Estimated by a model fitted to DFT

Task: estimate the ML-r²SCAN+rVV10 result for P6$_3$/mmc Nb$_2$GaC(0001)/Pm-3m ScPt$_3$(111).
Answer: work of separation W$_{sep}$ 4.75 J m⁻²

Q: What does ML-r²SCAN+rVV10 give for P6/mmm LaZn5(0001) on Fm-3m Al(100)?
A: The work of separation W$_{sep}$ is 2.27 J m⁻².